Machine-learning estimates, not calculations

ML-estimated r²SCAN+rVV10 predicts that I-42d MgSiAs2(001) on F-43m InAs(100) has a work of separation (WoS) of 2.67 J m-2.